Q: What does ML-r2SCAN give for Au2CoMg6 (Imm2)?
A: The formation energy from the elements is -0.25 eV/atom.